Estimates for ideal, clean interfaces

[estimated r2SCAN+rVV10] Cmcm TaB(010)/Fm-3m CdF2(110) junction (remark: this method failed a lab check: work of separation): work of separation = 2.89 J m⁻²